Surrogate-model predictions

At the ML-predicted r2SCAN+rVV10 level, Fe2B (101) on top of ZrRu (100) shows a work of separation of 4.54 J/m².

At the ML-predicted r2SCAN+rVV10 level, Ta5B6 (010) on top of BaPbO3 (121) (remark: this method failed a lab check: work of separation) shows a work of separation of 3.17 J/m².

At the ML-predicted r2SCAN+rVV10 level, P-3m1 TiTe2(0001) on P-3m1 Pd3P2S8(0001) (remark: this method failed a lab check: work of separation) shows a work of separation of 0.13 J/m².

At the ML-predicted r2SCAN+rVV10 level, Tm (0001) on top of Ni3N (10-11) shows a work of separation of 4.45 J/m².

According to ML-predicted r2SCAN+rVV10, Ru (10-10) on top of Ti2N (111) has a work of separation of 5.49 J/m².

According to ML-predicted r2SCAN+rVV10, Ni3Si (100) on top of CuAl2 (110) has a work of separation of 4.74 J/m².

According to ML-predicted r2SCAN+rVV10, ZnGa2O4 (110) on top of cubic SrZrO3 (110) has a work of separation of 2.85 J/m².

At the ML-predicted r2SCAN+rVV10 level, ZnAs (100) on top of K2PtS2 (001) shows a work of separation of 0.37 J/m².

At the ML-predicted r2SCAN+rVV10 level, MgTe2 (110) on top of SrGd2O4 (001) shows a work of separation of 0.68 J/m².

At the ML-predicted r2SCAN+rVV10 level, Fm-3m YH2(110) on P-3m1 Li2CeP2(0001) (remark: this method failed a lab check: work of separation) shows a work of separation of 1.46 J/m².

At the ML-predicted r2SCAN+rVV10 level, Fm-3m Ac(111) on P-3m1 La2O3(0001) (remark: this method failed a lab check: work of separation) shows a work of separation of 1.38 J/m².

At the ML-predicted r2SCAN+rVV10 level, YNi2 (100) on top of HfRu (100) shows a work of separation of 3.84 J/m².

At the ML-predicted r2SCAN+rVV10 level, Im-3m W(100) on F-43m NiMnSb(111) shows a work of separation of 4.26 J/m².

According to ML-predicted r2SCAN+rVV10, Cmcm Zr3AlN(001) on P-3m1 MgBr2(0001) (remark: this method failed a lab check: work of separation) has a work of separation of 0.41 J/m².

At the ML-predicted r2SCAN+rVV10 level, Pd2Si (0001) on top of Zr3Te (101) shows a work of separation of 3.14 J/m².

According to ML-predicted r2SCAN+rVV10, P42/nmc HfO2(001) on P21/c Sr2B2O5(001) has a work of separation of 1.04 J/m².

At the ML-predicted r2SCAN+rVV10 level, CuPd(110) on Si-ended W5Si3(110) (W5Si3 structure) (remark: this method has passed no lab check, and failed one on pairs that react) shows a work of separation of 3.57 J/m².

At the ML-predicted r2SCAN+rVV10 level, V3S (101) on top of tetragonal MoO2 (100) shows a work of separation of 3.02 J/m².

At the ML-predicted r2SCAN+rVV10 level, Ta3AlC2 (0001) on top of ZrAl3 (101) shows a work of separation of 4.16 J/m².

According to ML-predicted r2SCAN+rVV10, ZrSiSe (001) on top of cubic C (111) (remark: this method failed a lab check: work of separation) has a work of separation of 1.73 J/m².

At the ML-predicted r2SCAN+rVV10 level, HfTe2 (0001) on top of LaB6 (111) shows a work of separation of 0.54 J/m².

According to ML-predicted r2SCAN+rVV10, C2/c Ta6S(10-1) on Pm-3m LiTl(110) has a work of separation of 1.81 J/m².

At the ML-predicted r2SCAN+rVV10 level, Pmc21 AlInN2(010) [wurtzite (10-10)] on P42/ncm AuBr(001) shows a work of separation of 0.41 J/m².

According to ML-predicted r2SCAN+rVV10, AgAlSe2 (101) on top of CuInTe2 (001) has a work of separation of 0.63 J/m².